Machine-learning estimates, not calculations

| Compound | Method | Remark | Ideal work of separation [J m⁻²] |
|---|---|---|---|
| Immm V3B4(001) on R-3m KSmS2(10-14) | surrogate r²SCAN+rVV10 | this method failed a lab check: work of separation | 1.65 |
| Hf(0001) on valentinite-structured Sb₂O₃(100) | surrogate r²SCAN+rVV10 | this method failed a lab check: a work of adhesion's change between two substrates | 1.25 |